Calculated results with some random noise added

approximate HSE06 predicts that the C_Al-F_O pair in α-Al2O3 (remark: C_Al–F_O(-3) has rearranged away from the named sites; C_Al–F_O(-4) can rearrange into a lower defect; C_Al–F_O(-4) has rearranged away from the named sites; C_Al–F_O(-4) may not be converged; C_Al–F_O can rearrange into a lower defect) has a -3/-4 transition level relative to the CBM (downward) of 1.72 eV.